The (031) facet of trinickel boride in Pnma was studied in ML-DFT-r2SCAN, where its γ_surf equals 2.53 J m-2.

Within ML-DFT-r2SCAN, the (100) facet of Li2 Pd1 Sb1 in P42/mmc is found to have a γ_surf of 0.73 J m-2.

Within ML-DFT-r2SCAN, the (013) facet of Co4 Fe5 Ga6 Mn2 W1 in Amm2 is found to have a γ_surf of 1.82 J m-2.

The (10-11) surface of Re3B4 in P63/mmc was studied in ML-DFT-r2SCAN, where its γ_surf equals 3.62 J m-2.

The (100) facet of Ni1 S6 Sr2 Te1 in I4/m was studied in ML-r2SCAN+U, where its γ_surf equals 0.36 J m-2.

Within ML-DFT-r2SCAN, the (011) surface of SmNbB4 in Cmmm is found to have a γ_surf of 2.38 J m-2.

Within ML-r2SCAN+rVV10, the (01-15) facet of Hg1 Sb4 Ti1 in R3 is found to have a γ_surf of 0.57 J m-2.

Within ML-DFT-r2SCAN, the (110) facet of Co1 Hf2 Si2 in C2/m is found to have a γ_surf of 2.36 J m-2.

The (100) facet of rubidium gadolinium bis(molybdate) in Pbcn was studied in ML-DFT-r2SCAN, where its γ_surf equals 0.31 J m-2.

The (113) surface of Sr2Pd3AgAs4 in P-4m2 was studied in ML-DFT-r2SCAN, where its γ_surf equals 0.77 J m-2.

Within ML-DFT-r2SCAN, the (001) facet of Pd1 Y5 Zn4 in P4/mmm is found to have a γ_surf of 1.27 J m-2.

Within ML-DFT-r2SCAN, the (131) surface of V3Al4P2 in C2 is found to have a γ_surf of 1.62 J m-2.